We used a machine-learned model to estimate what the named method would give for every value below; these are not calculations or measurements. Some random noise has been added.

For a complex of a vanadium interstitial defect and substitutional oxygen in diamond-cubic germanium, the ML-predicted DFT-HSE06 binding energy (positive if they attract) (between neutral defects) is 3.4 eV.
For the total neutral-cluster binding energy for a vacancy decorated with one In and two Mg on adjacent substitutional sites in α-germanium, the ML-predicted DFT-HSE06 value is about 3.5 eV.
With ML-predicted DFT-HSE06, the pair binding energy for neutral pair from neutral constituents (> 0 is attractive) for the Ag–Au complex (Ag_i–Au_i) in Ge is 1.4 eV.
For reference, the ML-predicted DFT-HSE06 pairing energy (positive if bound) for neutral pair from neutral constituents for Ca on Si's site next to Nb on Si's site in diamond cubic Si (Fd-3m) is about 3.4 eV.
ML-predicted DFT-HSE06 | a Co–Sr defect pair (Co_Si–Sr_Ge) in zinc-blende SiGe (an ordered alloy) | pair binding energy (isolated defects minus complex) for neutral pair from neutral constituents | 1.83 eV
For a vacancy of Si next to Cr on Ge's site in zinc-blende SiGe (F-43m, an ordered alloy), we find the ML-predicted DFT-HSE06 Eb (neutral defects, isolated defects minus complex) to be 1.88 eV.
ML-predicted DFT-HSE06 | Ag on Ge's site next to Sr on Si's site in zinc-blende SiGe (F-43m, an ordered alloy) | pairing energy for neutral pair from neutral constituents (energy cost of separating the pair) | 1.8 eV
Method: ML-predicted DFT-HSE06; property: full dissociation energy (cost of separating the cluster into a vacancy and individual dopants, all neutral); structure: a vacant site bordered by one B and one N in substitutional positions in Si-I; value: 3.47 eV.
Modelling a complex of one vacancy and three As and one Mg on adjoining lattice sites in Ge with ML-predicted DFT-HSE06, one finds that the cluster binding energy (isolated neutral vacancy and dopants minus the neutral cluster) is about 6.6 eV.
System: the vacancy-centred SnGa2V cluster in diamond cubic Si (Fd-3m) (remark: all defects neutral); functional: ML-predicted DFT-HSE06; total vacancy-dopant binding energy: 3.82 eV.
